A fitted model's guesses for known or invented materials (not calculations).

[ML-DD-RSH-CAM] indium orthoniobate (Cmc2_1), substitutional Cr impurity at the Nb site (remark: further charges may be stable): (+1/0) level relative to the valence band maximum = 1.4 eV
[ML-hybrid DFT (HSE06)] Cu2B2Se3S (C2), substitutional Si impurity at the B site (remark: further charges may be stable): (+1/0) level relative to the valence band maximum = 1.8 eV
[ML-r²SCAN+rVV10 with HSE06 band edges] V2O9Se2 (P2_1/c), substitutional F impurity at the O site (remark: further charges may be stable): (+1/0) level relative to the valence band maximum = 2.5 eV
[ML-r²SCAN+rVV10 with HSE06 band edges] lead monoselenide (Fm-3m), substitutional Y impurity at the Pb site (remark: further charges may be stable): (+1/0) level relative to the valence band maximum = 0.7 eV
[ML-hybrid DFT (HSE06)] ReSiB3As4 (P3m1), As vacancy (remark: further charges may be stable): (+1/0) level relative to the valence band maximum = 0.3 eV
[ML-r²SCAN+rVV10 with HSE06 band edges] titanium nitride fluoride (Pmmn), substitutional O impurity at the N site (remark: further charges may be stable): (+1/0) level relative to the valence band maximum = 1.7 eV
[ML-r²SCAN with HSE06 band edges] C3N2Cl10F5 (C2/m), interstitial F (remark: further charges may be stable): (+1/0) level relative to the valence band maximum = 0.8 eV
[ML-hybrid DFT (HSE06)] trisilicon tetranitride (Fd-3m), Si vacancy (remark: further charges may be stable): (+1/0) level relative to the valence band maximum = 1.3 eV
[ML-hybrid DFT (HSE06)] AgInS2 (Pna21), Sr on Ag's site (remark: further charges may be stable): (+1/0) level relative to the valence band maximum = 1.6 eV
[ML-hybrid DFT (HSE06)] PtNa2H6 (Fm-3m), substitutional Mg impurity at the Na site (remark: further charges may be stable): (+1/0) level relative to the valence band maximum = 4.5 eV
[ML-hybrid DFT (HSE06)] SnPtCa2O6 (P2_1/c), substitutional In impurity at the Sn site (remark: further charges may be stable): (+1/0) level relative to the valence band maximum = 0.2 eV
[ML-hybrid DFT (HSE06)] BaAl2O7B2 (R32), substitutional H impurity at the O site (remark: further charges may be stable): (+1/0) level relative to the valence band maximum = 4.3 eV
[ML-r²SCAN+rVV10 with HSE06 band edges] InZnPSe (R3m), substitutional Cu impurity at the Zn site (remark: further charges may be stable): (+1/0) level relative to the valence band maximum = 0.0 eV
[ML-r²SCAN+rVV10 with HSE06 band edges] LiLaBaS3 (Cmcm), Ba antisite on the Li site (remark: further charges may be stable): (+1/0) level relative to the valence band maximum = 2.9 eV
[ML-DD-RSH-CAM] tricesium antimonide (Fm-3m), Sb vacancy (remark: further charges may be stable): (+1/0) level relative to the valence band maximum = 1.7 eV
[ML-hybrid DFT (HSE06)] BaSr2As2 (P-3m1), Nd on Sr's site (remark: further charges may be stable; 4f levels left out): (+1/0) level relative to the valence band maximum = 2.0 eV